Surrogate-model predictions

{"compound": "ZrO2", "system": "Al interstitial, q = +1, monoclinic", "method": "estimated r2SCAN", "energy barrier for diffusion (excluding formation) [eV]": 2.51}
{"compound": "α-Al2O3", "system": "Se on the O site paired with a missing Al atom", "method": "ML-predicted HSE06", "binding energy of the pair in charge state +2 [eV]": 6.08}